According to ML-HSE06 with spin-orbit coupling, Cu4Bi12Sb7As in C2 has a predicted energy band gap of 0.0 eV.

According to ML-r2SCAN meta-GGA, trigonal Ba1 Ga1 H1 Si1(11-20) in P3m1, trigonal has a VBM depth below vacuum of 3.6 eV.

At the ML-r2SCAN meta-GGA level, V4GeTaN2 in P-6m2 shows a shear modulus of 104 GPa.

At the ML-HSE06+D3 level, orthorhombic Cl1 Fe1 Se1 in Pnnm, orthorhombic shows a predicted energy band gap of 1.9 eV.